Approximate values from a learned model for known or invented materials:

With ML-r²SCAN, we obtain for Sr₃CoMn₂O₉ (C2/m, monoclinic) a formation energy of -2.36 eV/atom.

Calculations on I-4 Cu2ZnSnSe4(100) on Cmc21 MoP2(021) with ML-r²SCAN+rVV10 (remark: this method failed a lab check) yield a work of separation of 1.23 J/m².

Calculations on the AuLa–a-ZrO₂ interface, interfacial oxygen 4.5 nm⁻² with ML-r²SCAN (remark: a learned potential made the glass; this method failed a lab check) yield an effective work function of 3.58 eV.

With ML-r²SCAN+U+rVV10, we obtain for NbVO₅ (P4/n, tetragonal) (remark: without LO-TO splitting) a highest zone-center phonon of 1003 cm-1.

With ML-r²SCAN, we obtain for the largely disordered MoTi–a-ZrO₂ interface, interfacial oxygen 7 nm⁻² (remark: a learned potential made the glass) a unrelaxed work of separation of 3.71 J/m².

Calculations on Er₃Si₅/AlN(10-10) with ML-r²SCAN yield an interface energy of 1.33 J/m².

Calculations on SbTeI (C2/m) with ML-r²SCAN+rVV10 yield an electron effective mass of 0.267 m_e.

With ML-r²SCAN, we obtain for a-Si₀.₅₃La₀.₂₄Al₀.₂₃O₁.₇₆₅ (remark: a learned potential made the glass) a formation energy of -3.17 eV/atom.

With ML-HSE06 + spin-orbit coupling, we obtain for In0.75Al0.25As0.8125P0.1875/In0.6875Al0.125Ga0.1875As on InP(001) (remark: this method failed a lab check) a hole barrier from the first layer into the second of -0.14 eV.

With ML-r²SCAN, we obtain for TaAl₄ (Cm, monoclinic) a bulk modulus of 123 GPa.

Calculations on a V_Br⁰ center in Li₆AsS₅Br (Cc, monoclinic) (μ_Br at the Br-rich limit) with ML-r²SCAN yield a formation energy of 2.81 eV.

Calculations on the junction between Al₀.₆₈₇₅Ga₀.₃₁₂₅Sb and GaAs₀.₁₈₇₅Sb₀.₈₁₂₅, coherently strained to (001)-oriented GaSb with ML-HSE06 + spin-orbit coupling (remark: this method failed a lab check) yield a hole barrier from the first layer into the second of -0.28 eV.

With ML-r²SCAN, we obtain for a Vac_Ga⁰ center in V₃WFe₈Ga₄ (Pm-3m, cubic) (μ_Ga at the Ga-rich limit) a formation energy of 2.61 eV.

Calculations on a-C₄₅H₄Si₂₉Zr₂₂ (mass density 2.903 g cm⁻³) with ML-r²SCAN+rVV10 (remark: a learned potential made the glass) yield a Young's modulus of 256 GPa.

Calculations on a-Mg₀.₇₅N₀.₂₅ (mass density 2.444 g cm⁻³) with ML-r²SCAN+rVV10 (remark: a learned potential made the glass) yield a formation energy of -0.33 eV/atom.

With ML-r²SCAN+D3, we obtain for a-As₂₄Ga₅S₇₁ (remark: a learned potential made the glass) an estimated gap without tail states of 1.94 eV.